Surrogate-model predictions

| formula | symmetry | system | method | result |
|---|---|---|---|---|
| CaF2 | Fm-3m | Ge interstitial carrying total charge +4, fluorite-type | estimated HSE06 | migration barrier 2.64 eV |
| Ga2O3 | - | Fe interstitial carrying total charge 0, β-phase | ML-r2SCAN | migration enthalpy 0.15 eV |
| SiC | P63mc | In_C + V_C complex in the -1 charge state, 4H | ML-predicted r2SCAN | energy barrier for diffusion (excluding formation) 5.23 eV |
| NiSi | Pnma | Sr on the Ni site paired with a Ni vacancy, orthorhombic | ML-r2SCAN | migration barrier 2.65 eV |
| ZrO2 | P21/c | diffusing Cu interstitials in the 0 charge state, monoclinic | ML-predicted HSE06 | kinetic barrier to long-range diffusion 1.83 eV |
| orthorhombic Si2N2O | - | +2 state of Pt(i) | estimated r2SCAN | rate-limiting migration barrier 0.87 eV |
| MgO | - | Pd in interstitial configuration in the +1 charge state, rock-salt | ML-r2SCAN | migration barrier 0.5 eV |
| TiC | - | He(i), rock-salt | ML-r2SCAN | hopping barrier for long-range diffusion 0.97 eV |